Every entry in this file is a machine-learned estimate of what the listed functional would return, not a calculated or measured result. Some random noise has been added.

For the nearest-neighbour pair of one F atom in an interstitial position and S at a site normally held by Ge in germanium, the surrogate HSE06 binding energy (drop in energy from two distant neutral defects to one neutral pair) is 1.8 eV.
We consider an extra Cu atom between lattice sites where La2Ni3 meets Si(110) (remark: an idealized interface), for which the surrogate r2SCAN interfacial dopant segregation energy is -1.4 eV.
Applied to CoAl(110) in contact with MgO(001) (rock salt structure) across an interface containing 13.3 Mn atoms per square nanometre (remark: not checked against measurements), surrogate r2SCAN gives the separation energy per unit area (after relaxation, impurity kept on the side that minimizes the energy) as 1.7 J/m2.
For the Rh(111)/O-ended PdCoO2(0001) (delafossite structure) interface with Mg impurities at 1.0e15 cm⁻² (remark: this method has passed no lab check, and failed one on pairs that react), surrogate r2SCAN+rVV10 gives the work of separation (relaxed, with the impurity staying on whichever surface gives the lower energy) as 3.9 J/m².
In the case of an overlayer of Ir(001) on LaAlO3(11-20) (rhombohedral perovskite structure) with an amount of H equivalent to 1/4 ML at the buried interface (remark: this method failed a lab check: a work of adhesion's change between two substrates), the work of separation from surrogate r2SCAN+rVV10 is 1.3 J/m².
Note that the surrogate r2SCAN+rVV10 work of separation (relaxed separated slabs minus the joined interface, per unit area, with the impurity on its preferred side) for the Pb(111)/molybdenum disilicide-type MoSi2(001) boundary decorated with 2.9e14 atoms/cm² of N (remark: this method has passed no lab check, and failed one on pairs that react) is 1.4 J/m².
What does surrogate HSE06 give for the defect-defect binding energy of interstitial H taken up by an empty S lattice site in bulk 2H-WS2 (remark: all defects neutral)? 2.5 eV.
The pair binding energy (energy of the isolated neutral defects minus that of the neutral pair) that surrogate HSE06 assigns to a single O vacancy in the first coordination shell of Fe on the Zr sublattice in HfZrO4 is about 4.3 eV.
Result for S substituting for Si at an interface site in the Na/Si(110) stack (remark: an idealized interface), surrogate r2SCAN level, segregation energy (dopant energy at the best interface site minus that inside the semiconductor): about -3.0 eV.
